Estimates, from a fitted model

Columns: ML-estimated C_11 [gigapascals]; ML-estimated volume per atom [Å³]; ML-estimated formation enthalpy per atom [eV/atom]
EuTi₀.₉₈Nb₀.₀₂O₃ = 330, 11.96, -3.46
Ti₀.₇Al₁.₃Rh₃ = 330, 13.90, -0.86
Sb₇W₃ = 190, 22.0, 0.06
VGaSe₄ = 47, 24.4, -0.66
CoMgBa₂F₈ = 120, 14.20, -3.63
Be₂MgNi = 180, 11.13, -0.21
Ca0.99Mg0.01O = 220, 13.82, -3.30
Sr0.63Be0.37O = 160, 13.88, -3.11
W₀.₆Ta₀.₄ = 410, 16.62, -0.10